These calculated values have been blurred a little, so none is exact.

The approximate HSE06 data give the E<sub>bind</sub> for neutral defects (positive = bound) for a carbon atom occupying a nitrogen lattice site paired with a boron vacancy in BN (F-43m) (remark: C_N–v_B can rearrange into a lower defect) as 2.1 eV.
Q: What is the approximate HSE06 E<sub>bind</sub> for neutral defects (positive = bound) for a boron atom occupying a gallium lattice site paired with a tellurium atom occupying an arsenic lattice site in GaAs? A: 0.40 eV.
If approximate HSE06 is used for a substitutional bismuth atom paired with a substitutional phosphorus atom in Ge, the resulting E<sub>bind</sub> for neutral defects (positive = bound) is 0.52 eV.
The approximate HSE06 data give the E<sub>bind</sub> for neutral defects (positive = bound) for a silicon atom occupying a gallium lattice site paired with an interstitial fluorine atom in InGaZnO<sub>4</sub> (P2/m, alloy with ordered site occupancy) (remark: Si_Ga–F_i(0) can rearrange into a lower defect; Si_Ga–F_i can rearrange into a lower defect; F_i can rearrange into a lower defect) as 2.30 eV.
Modelling a calcium atom occupying a gallium lattice site paired with a germanium atom occupying a gallium lattice site in β-Ga<sub>2</sub>O<sub>3</sub> with approximate HSE06, one finds that the E<sub>bind</sub> for neutral defects (positive = bound) is 3.7 eV.
Property: E<sub>bind</sub> for neutral defects (positive = bound); system: a calcium atom occupying a gallium lattice site paired with an interstitial beryllium atom in GaN; approximate HSE06 value: 4.37 eV.
In the case of an aluminum atom occupying a zirconium lattice site paired with a gallium atom occupying a hafnium lattice site in HfZrO<sub>4</sub> (Pc, alloy with ordered site occupancy) (remark: the host may rearrange around Al_Zr–Ga_Hf(0)), the E<sub>bind</sub> for neutral defects (positive = bound) from approximate HSE06 is 1.1 eV.
Within approximate HSE06, the E<sub>bind</sub> for neutral defects (positive = bound) for a carbon vacancy paired with an interstitial hydrogen atom in zincblende SiC comes to about 2.4 eV.
Approximate HSE06 | a germanium atom occupying a gallium lattice site paired with a manganese atom occupying a gallium lattice site in GaN | E<sub>bind</sub> for neutral defects (positive = bound) | about 2.72 eV
